# Neural-network predictions for materials that may not exist (not first-principles results)

an ML model of a learned potential predicts that amorphous AlSiLaON (14.6 at.% Al, 13.8 at.% Si, 11.1 at.% La, 49 at.% O and 11.5 at.% N) has a mass density (ρ) of 4.0 g/cc.

ML-r2SCAN+rVV10 gives cubic K$_3$AuO(110) grown on tetragonal SnO$_2$(100) (remark: this method failed a lab check) an interfacial work of separation of 0.7 J m-2.

ML-r2SCAN gives rhombohedral As1 La1 Se1 Zn1 (R$\bar{3}$m) a shear modulus μ of 15 GPa.

ML-r2SCAN gives monoclinic Au1 Ca2 Si2 (C2/m) an estimated E$_{gap}$ of 0.0 eV.